Estimated by a model fitted to DFT

Calculations on diffusion of interstitial vanadium in rhombohedral LaAlO3 (No. 167) (triply positive) with estimated r2SCAN yield a migration barrier of 2.12 eV.